## Cs4Ga3NaO12 (space group I4/mmm, no. 139)
ML-r²SCAN+U results
energy of formation: -1.4 eV per atom